Estimates for ideal, clean interfaces

[ML-estimated r²SCAN+rVV10] GaS (0001) covered by TcP3 (100): work of separation W_sep = 0.2 J/m²
[ML-estimated r²SCAN+rVV10] BeO (0001)B covered by Ni3N (0001) (remark: this method failed a lab check: work of separation): work of separation W_sep = 1.7 J/m²